These calculated values have been blurred a little, so none is exact

wurtzite AlN (space group P63mc), single Ti atom replacing Al with the Li_Al substitutional defect as its nearest neighbour; approximate HSE06; ε(-1/-2) referenced to the valence band edge: 4.07 eV
WSe2 (space group P63/mmc), Br interstitial with charge -1, bulk 2H; approximate r2SCAN (remark: r2SCAN's barrier changed by -0.36 eV from the smaller supercell to the larger, so it may not be converged in the cell's size); migration barrier (within the (0 0 1) plane): 2.3 eV
Hf0.5Zr0.5O2 in hafnia's polar orthorhombic form, with Hf and Zr in alternate (001) planes, W atom occupying a Hf site next to Y replacing a Hf atom; approximate HSE06; complex binding energy for total charge -1: -0.02 eV
wurtzite ZnO (space group P63mc), vacant Zn site beside N on the O site; approximate HSE06 (remark: N_O–v_Zn can rearrange into a lower defect); neutral complex dissociation energy: 2 eV